| Crystal | Symmetry | Method | Reflectance at the dip minimum [%] |
|---|---|---|---|
| Fe3Sc2 | Cmcm, #63 | ML-r²SCAN | 48.2 |
| Ti9CdS16 | P-3m1, #164 | ML-r²SCAN | 24.1 |
| PtPd6Ag4Re2Ba2 | P-4m2, #115 | ML-r²SCAN | 48.1 |
| Cu2Pt7Sr3 | R-3m, #166 | ML-r²SCAN | 51.7 |
| Ca8Al28Sn4Rh35W5 | R3 | ML-r²SCAN | 47.4 |
| SnGa2Ca | P63/mmc, #194 | ML-r²SCAN | 59.9 |
| Sn3Ru4CaSr2 | P-4m2, #115 | ML-r²SCAN | 43.5 |
| W3V7NbTi | Cmmm, #65 | ML-r²SCAN | 51.8 |
| Pd3Ba | Pmmn, #59 | ML-r²SCAN | 42.9 |
| Ir5Co2Fe3Ga5Nb5 | F-43m, #216 | ML-r²SCAN | 49.4 |
| Rh3PtNiCo3Ga | C2/c, #15 | ML-r²SCAN | 60.6 |
| Ir3RhCo4 | P4/mmm, #123 | ML-r²SCAN | 65.7 |
| Sc7Ti4InRu12 | R-3m | ML-r²SCAN | 45.6 |
| Sc8CAs3Bi4 | R-3m | ML-r²SCAN | 40.6 |
| PdIrAg5Zn2O5 | Pmc21, #26 | ML-r²SCAN | 26.6 |
| Au3RhSr2Si4 | P-4m2, #115 | ML-r²SCAN | 37.5 |
| La2Cd3PtIn2 | P3m1 | ML-r²SCAN | 48.3 |
| MoHf2MnN2 | Cm, #8 | ML-r²SCAN | 46.1 |
| CuPd2Zn | I4/mmm, #139 | ML-r²SCAN | 51.2 |
| SnTa4Zr3 | P2/m, #10 | ML-r²SCAN | 46.9 |
| Cu2FeLaGe2 | Amm2, #38 | ML-r²SCAN | 46.0 |
| Rh4Ni3Zn3Al2La2 | P42/mmc, #131 | ML-r²SCAN | 52.0 |
| La2CuZn3Ge4 | P-4m2 | ML-r²SCAN | 54.5 |
| Cu3Y2LaNa3Si6 | Cm, #8 | ML-r²SCAN | 40.9 |
| Pt9Ga3Ti2O2 | P4/mmm, #123 | ML-r²SCAN | 53.6 |
| CuPd6Mn2 | R-3m, #166 | ML-r²SCAN | 54.0 |
| ZnMg3Ba4 | P4/mmm, #123 | ML-r²SCAN | 48.4 |
| MoTa2Si2 | P4/mbm, #127 | ML-r²SCAN | 46.0 |
| NiSc2ThSr | P4/mmm, #123 | ML-r²SCAN | 51.4 |
| CdCu2Nb | P4/mmm, #123 | ML-r²SCAN | 41.6 |
| SnZr2HfN | P4/mmm, #123 | ML-r²SCAN | 43.3 |
| Ga2Ag2Sr | I4/mmm, #139 | ML-r²SCAN | 60.1 |